Estimated by a model fitted to DFT

| Compound | Functional | Remark | Work of separation [J/m²] |
|---|---|---|---|
| Pm-3m AuZn(100) on Pm-3n Mo3Ge(100) | ML-r2SCAN+rVV10 | - | 3.5 |
| Pnnm Bi2O2S(110) on Fd-3m Ge(100) | ML-r2SCAN+rVV10 | - | 0.8 |
| hexagonal Ti3AlC2(0001)/cubic YbPd(111) | ML-r2SCAN+rVV10 | - | 3.4 |
| hexagonal Mn5Ge3(10-10)/orthorhombic Ni2Ge(100) | ML-r2SCAN+rVV10 | - | 2.6 |
| cubic NiMnSb(111)/hexagonal TaS2(0001) | ML-r2SCAN+rVV10 | - | 2 |
| tetragonal TaAs(001)/cubic NiAl(110) | ML-r2SCAN+rVV10 | - | 4.1 |
| orthorhombic ZrTe5(010)/cubic Co2MnGa(111) | ML-r2SCAN+rVV10 | - | 1.7 |
| Fm-3m Al(111) on P-3m1 Ba5Nb4O15(0001) | ML-r2SCAN+rVV10 | this method failed a lab check: work of separation | 0.9 |
| tetragonal Nb4O5(100)/rhombohedral AgScO2(01-12) | ML-r2SCAN+rVV10 | this method failed a lab check: work of separation | 1.8 |
| Nb(110) on MoO2(100) (tugarinovite structure) | ML-r2SCAN+rVV10 | this method has passed no lab check, and failed one on pairs that react | 3.2 |
| tetragonal Ti4O5(001)/tetragonal In(001) | ML-r2SCAN+rVV10 | - | 1 |
| orthorhombic HfSi(110)/trigonal CaMg2N2(0001) | ML-r2SCAN+rVV10 | this method failed a lab check: work of separation | 1.6 |